Approximate values: calculated results with some random noise added.

Note on the Mg-Ga pair (Mg_Ti–Ga_Ti) in rutile titanium dioxide (P4_2/mnm, tetragonal) (remark: sensitive to the host's soft mode; Ga_Ti–Mg_Ti(0) may not be converged): binding energy of the complex for neutral pair from neutral constituents (> 0 is attractive) with approximate HSE06 hybrid DFT is -0.31 eV.
Note that the approximate r²SCAN+rVV10 work of separation without relaxation for PdS2 monolayer in contact with TaN(100) (remark: the sheet didn't stay whole) is 4.4 J/m².
Method: approximate r2SCAN meta-GGA; property: E_rel (lowest found at r = 5.67 Å, q = -1, zero at the nearest pair); structure: Ga on As's site next to Te on As's site in zinc-blende GaAs (F-43m); value: 0.00 eV.
Modelling Cl as an interstitial at the interface of Ge on Si0.25Ge0.75(001) (0.79×10¹⁴ per cm²) (remark: another sort of site lies lower; the alloy is an ordered stand-in) with approximate r2SCAN meta-GGA, one finds that the interfacial segregation energy (Ge bulk reference) is -0.22 eV.
